{"compound": "Sc2MoO6", "space_group": "C2/c", "method": "ML-DFT-r2SCAN", "ε_s": 23.6}
{"compound": "(101) monoclinic Ba3Gd4O9 surface", "space_group": "Cc, monoclinic", "method": "ML-DFT-r2SCAN", "surface energy per unit area [J/m2]": 0.91}
{"compound": "amorphous SiO2/HfO2 interface modified by an oxide layer of 50 at.% Bi and 50 at.% W on a cation basis", "method": "ML-DFT-r2SCAN", "remark": "a learned potential made the glass; this method failed a lab check; the HfO2 is largely crystalline", "gate threshold voltage shift [V]": -0.485}
{"compound": "Ca2AgBiO6", "space_group": "P21/c", "method": "ML-r2SCAN+rVV10", "shear elastic modulus [GPa]": 43.3}
{"compound": "amorphous Si71Y29 oxynitride with 12% N", "method": "ML-DFT-r2SCAN", "remark": "a learned potential made the glass", "ΔE_f [eV per atom]": -2.91}
{"compound": "HfSn2F8", "space_group": "C2/m", "method": "ML-DFT-HSE06", "estimated E_g [eV]": 5.16}
{"compound": "SrBa2O3", "space_group": "P-3m1", "system": "interstitial Al, in the growth that favours it most", "method": "ML-r2SCAN with HSE06 band edges", "remark": "further charges may be stable", "defect formation energy at mid-gap [eV]": -1.44}
{"compound": "orthorhombic VFe2Si3Te9Pd3", "space_group": "Pnma, orthorhombic", "method": "ML-r2SCAN+rVV10", "plasma energy [eV]": 0.98}
{"compound": "zinc diphosphide (001) (P43212)/palladium(II) selenide (001) (P42/mbc) heterointerface", "method": "ML-r2SCAN+rVV10 with HSE06 band edges", "barrier height for holes going from ZnP2 to PdSe [eV]": -0.10}
{"compound": "dinickel germanide on top of β-Ga2O3 (001)", "method": "ML-r2SCAN with HSE06 band edges", "remark": "this method failed a lab check", "barrier height Φ_Bn [eV]": 0.97}
{"compound": "Y–Si–Mg–Ti–O glass (16.4 at.% Y, 13.3 at.% Si, 6.1 at.% Mg, 2.3 at.% Ti and 61.9 at.% O)", "method": "ML-DFT-r2SCAN", "remark": "a learned potential made the glass", "estimated bandgap energy with band tails included [eV]": 3.66}
{"compound": "P63/mmc BN(0001) on Ia-3 Sc2O3(100)", "method": "ML-r2SCAN+rVV10 with HSE06 band edges", "barrier height for holes going from BN to Sc2O3 [eV]": 0.64}
{"compound": "La21Y6Hf21Fe3Ni8Pt14", "space_group": "P1", "method": "ML-DFT-r2SCAN", "estimated E_g [eV]": 0.00}
{"compound": "tetragonal Nd2BPdPbW4", "space_group": "I4/mcm, tetragonal", "system": "neutral V_{Pd}, under palladium-rich conditions", "method": "ML-DFT-r2SCAN", "formation energy E_f [eV]": 2.50}
{"compound": "triclinic H26C29Se6N2O4", "space_group": "P-1, triclinic", "method": "ML-r2SCAN+rVV10", "effective mass of electrons [m_0]": 5.6}
{"compound": "amorphous SiO2/HfO2 with an oxide layer of 50% Na and 50% Nb", "method": "ML-DFT-r2SCAN", "remark": "a learned potential made the glass; this method failed a lab check; the HfO2 is largely crystalline", "gate threshold voltage shift [V]": -1.029}